Machine-learning estimates, not calculations

4H-SiC, complex of zirconium in place of one silicon atom and a manganese atom at an interstitial site by ML-estimated HSE06 (remark: shallow levels aren't counted) → energy of the +2/+1 transition above the valence band top 1.08 eV
CdTe, S_Te–V_Te complex with charge 0, zinc-blende by ML-predicted r2SCAN → migration barrier 1.59 eV
Y3Al5O12, diffusing Zr interstitials in the +4 charge state, garnet by estimated r2SCAN → rate-limiting migration barrier 1.65 eV
α-quartz SiO2, nearest-neighbor pair of a vacant Si site and Al substituting for Si by ML-predicted HSE06 → binding energy in the neutral charge state 1.82 eV
wurtzite BeO, interstitial Zr, q = +4 by surrogate r2SCAN → migration enthalpy 2.58 eV
Sc2O3 [Ia-3], Se substituting O and migrating via a O vacancy in the 0 charge state, bixbyite by ML-estimated HSE06 → hopping barrier for long-range diffusion 3.88 eV
zinc-blende BAs, As occupying one B site in the first coordination shell of Re occupying one B site by surrogate HSE06 (remark: shallow levels aren't counted) → E(+3/+2) − E_VBM 0.07 eV
ZB GaAs, nearest-neighbour pair of Be occupying one Ga site and substitutional C on the Ga site by ML-predicted HSE06 → binding energy in the neutral charge state 1.53 eV
bixbyite Y2O3, Lu_Y-K_i pair by ML-HSE06 (remark: shallow levels aren't counted) → ε(0/-1) referenced to the valence band edge 5.48 eV
wurtzite GaN [P63mc], nearest-neighbour configuration of the Lu_Ga substitutional defect and one Ga atom in an interstitial position by ML-estimated HSE06 (remark: shallow levels aren't counted) → +3/+1 ionization level above the VBM 2.31 eV
monoclinic HfO2 [P21/c], Be_i interstitial beside a V_O vacancy by ML-HSE06 (remark: shallow levels aren't counted) → transition level above valence band (0/-1) 5.09 eV
orthorhombic Si2N2O, Al on Si's site next to S on N's site by ML-predicted HSE06 (remark: shallow levels aren't counted) → +1/0 thermodynamic level below the CBM 6.47 eV